Surrogate-model predictions

## GdVO4(100) grown on ZrGeO4(112)
ML-predicted r²SCAN+rVV10 results
work of separation: 1.8 J/m²

## P63/mmc TaS2(0001) on Fm-3m Al(110)
ML-predicted r²SCAN+rVV10 results
work of separation: 1.6 J/m²

## I4/mcm Co2B(211) on C2/m As2Te3(201)
ML-predicted r²SCAN+rVV10 results
remark: this method failed a lab check: work of separation
work of separation: 2 J/m²

## Ca(111)/α-cristobalite-structured SiO2(101)
ML-predicted r²SCAN+rVV10 results
remark: this method failed a lab check: a work of adhesion's change between two substrates
work of separation: 0.8 J/m²

## NdCd(110) grown on rhombohedral LaAlO3(10-14)
ML-predicted r²SCAN+rVV10 results
remark: this method failed a lab check: work of separation
work of separation: 1.8 J/m²

## La(001)/WO2(111)
ML-predicted r²SCAN+rVV10 results
remark: this method has passed no lab check, and failed one on pairs that react
work of separation: 2.4 J/m²

## TaAs(103) grown on PdCoO2(01-15)
ML-predicted r²SCAN+rVV10 results
work of separation: 2.3 J/m²

## NbAu2(10-10) grown on BaO2(001)
ML-predicted r²SCAN+rVV10 results
remark: this method failed a lab check: work of separation
work of separation: 4.6 J/m²

## Hf3Ge2(110) grown on Al(111)
ML-predicted r²SCAN+rVV10 results
work of separation: 2.9 J/m²

## LaRh2(100) grown on MgAs4(100)
ML-predicted r²SCAN+rVV10 results
remark: this method failed a lab check: work of separation
work of separation: 2.6 J/m²

## P63/mmc Ti(10-10) on I4/mmm ZrAl3(001)
ML-predicted r²SCAN+rVV10 results
work of separation: 4 J/m²

## Pm-3m ScPd3(100) on Ibam Ti6Ge5(010)
ML-predicted r²SCAN+rVV10 results
work of separation: 3.3 J/m²

## hexagonal NbN(10-10) grown on CaS(100)
ML-predicted r²SCAN+rVV10 results
remark: this method failed a lab check: work of separation
work of separation: 0.5 J/m²

## Ca(111)/MoB2(10−14)
ML-predicted r²SCAN+rVV10 results
remark: this method has passed no lab check, and failed one on pairs that react
work of separation: 2.5 J/m²

## Zn(10-10) grown on AgInTe2(110)
ML-predicted r²SCAN+rVV10 results
remark: this method failed a lab check: work of separation
work of separation: 0.6 J/m²

## Sc2C(0001) grown on RhSi(111)
ML-predicted r²SCAN+rVV10 results
work of separation: 4 J/m²

## TaRu(101) grown on ZnSnO3(11-20)
ML-predicted r²SCAN+rVV10 results
remark: this method failed a lab check: work of separation
work of separation: 3.7 J/m²

## PbF2(110) grown on AgGaS2(101)
ML-predicted r²SCAN+rVV10 results
work of separation: 0.7 J/m²

## YAg(100) grown on KF(100)
ML-predicted r²SCAN+rVV10 results
remark: this method failed a lab check: work of separation
work of separation: 0.9 J/m²

## Pm-3n W(111) on R-3m HgIn(10-14)
ML-predicted r²SCAN+rVV10 results
work of separation: 3.2 J/m²

## P-3m1 Co2AlSi2(01-11) on Fm-3m Co2MnGe(100)
ML-predicted r²SCAN+rVV10 results
work of separation: 4.2 J/m²

## I4/mmm In(001) on Fm-3m Pd(110)
ML-predicted r²SCAN+rVV10 results
work of separation: 3.6 J/m²

## In(101)/CaZrO3(001)
ML-predicted r²SCAN+rVV10 results
remark: this method failed a lab check: a work of adhesion's change between two substrates
work of separation: 0.7 J/m²

## BP(100) grown on BaTe(100)
ML-predicted r²SCAN+rVV10 results
work of separation: 1 J/m²